Estimated by a model fitted to DFT

{"formula": "KSmS2(0001)/InN(0001)B stack", "xc": "surrogate r2SCAN+rVV10", "W_sep [J/m2]": 1}
{"formula": "Pm-3n Nb3Pt(110) on F-43m ScPtSb(110)", "xc": "surrogate r2SCAN+rVV10", "remark": "this method failed a lab check: work of separation", "W_sep [J/m2]": 3}
{"formula": "AlAs(110)/BaZrO3(100) stack", "xc": "surrogate r2SCAN+rVV10", "W_sep [J/m2]": 1.1}
{"formula": "Ni3S2(01-12)/BaTe2(112) stack", "xc": "surrogate r2SCAN+rVV10", "remark": "this method failed a lab check: work of separation", "W_sep [J/m2]": 1.4}